Q: What does ML-r2SCAN+U give for a single W ↔ O site swap in WO<sub>2</sub> (P4<sub>2</sub>/mnm) (charge: 0)?
A: The formation energy of a close antisite pair is 12.2 eV.

Q: What does ML-r2SCAN give for a single Zn ↔ W site swap in WZn<sub>2</sub> (Immm) (charge: 0)?
A: The formation energy of a close antisite pair is 2.0 eV.

Task: estimate the ML-r2SCAN result for a single Ni ↔ Sr site swap in Sr<sub>3</sub>Si<sub>4</sub>Ni<sub>2</sub>O<sub>12</sub> (R3m) (charge: 0).
Answer: formation energy of a close antisite pair 2.8 eV

Q: What does ML-r2SCAN give for the Ce–Ga exchange defect in GaCeO3 (Pnma) (charge: 0)?
A: The formation energy of a close antisite pair is 3.3 eV.

Q: What does ML-r2SCAN+rVV10 give for a single Ga ↔ Na site swap in NaGa<sub>5</sub>S<sub>8</sub> (Cmc2<sub>1</sub>) (charge: 0)?
A: The formation energy of a close antisite pair is 2.2 eV.

Task: estimate the ML-r2SCAN result for a single S ↔ Se site swap in Hf<sub>8</sub>Te<sub>4</sub>Se<sub>3</sub>S<sub>3</sub> (P-6m2) (charge: 0).
Answer: formation energy of a close antisite pair 0.2 eV

Q: What does ML-r2SCAN give for a single In ↔ Sc site swap in Sc<sub>3</sub>InN (Pm-3m) (charge: 0)?
A: The formation energy of a close antisite pair is 5.7 eV.

Q: What does ML-r2SCAN give for a single Mg ↔ Mn site swap in MgMnSn (P4/nmm) (charge: 0)?
A: The formation energy of a close antisite pair is 0.6 eV.